ML estimates for known or invented materials:

AuIn2 on diamond(001) by ML-r2SCAN meta-GGA => interfacial energy 4.65 J/m2